ML-r2SCAN+rVV10 with HSE06 band edges gives a tetragonal TaAs (001) contact to tetragonal Sr2TiO4 (001) (remark: this method failed a lab check) a p-type SBH of 3.7 eV.
ML-r2SCAN+rVV10 gives (Sn0.61Hf0.39)O2 glass (remark: a learned potential made the glass) a mean coordination of the cations of 6.1.
ML-r2SCAN predicts that Ca4La4Mg4In (space group Amm2) has a longitudinal sound velocity of 3.8 km s⁻¹.
ML-r2SCAN predicts that YPd4Zn4 (space group P63/mmc) has a maximum phonon frequency of 223 cm⁻¹.